Estimates, from a fitted model

entry: Lu$_{0.52}$Tm$_{0.48}$VO$_4$ | ML-estimated band gap E_g | 3.61 eV

If I recall correctly, Cl$_3$CrC$_6$N$_6$ has an ML-estimated band gap of 3.30 eV.

Recall that the ML-estimated band gap of CsCeHgS3 is 3.4 electron volts.

ML-estimated electron effective mass [Sr$_3$TlSe$_5$] = 0.48 m₀